{"formula": "hexagonal Zr6ZnCo7Ge10Rh2", "sg": "P-62m, #189", "xc": "ML-DFT-r2SCAN", "formation energy [eV/atom]": -0.56}
{"formula": "triclinic Rb4Pu3ZrSe8", "sg": "P1, #1", "xc": "ML-r²SCAN+rVV10", "formation energy [eV/atom]": -1.74}
{"formula": "rhombohedral MgAlSe", "sg": "R-3m, #166", "xc": "ML-r²SCAN+rVV10", "formation energy [eV/atom]": -0.75}
{"formula": "monoclinic Mg16AuSn16Hg31", "sg": "P2, #3", "xc": "ML-HSEsol", "formation energy [eV/atom]": -0.11}
{"formula": "cubic Hf3TiRu4", "sg": "Im-3m, #229", "xc": "ML-DFT-r2SCAN", "formation energy [eV/atom]": -0.83}
{"formula": "Ho5Au2Sb", "sg": "I-4m2", "xc": "ML-DFT-r2SCAN", "formation energy [eV/atom]": -0.84}
{"formula": "Ba3GeP4", "sg": "Pnma", "xc": "ML-r²SCAN+rVV10", "formation energy [eV/atom]": -1.02}
{"formula": "monoclinic Cr8TeIr3O20", "sg": "P2_1, #4", "xc": "ML-DFT-HSE06", "formation energy [eV/atom]": -1.73}